Estimates for ideal, clean interfaces

Task: estimate the estimated r2SCAN+rVV10 result for the cubic LaPb3(110)/cubic Ta3Al2C(100) interface.
Answer: work of separation per unit area 2.3 J m-2

Q: What does estimated r2SCAN+rVV10 give for the cubic Ca(111)/orthorhombic BaZnOS(110) interface (remark: this method failed a lab check: work of separation)?
A: The work of separation per unit area is 1.9 J m-2.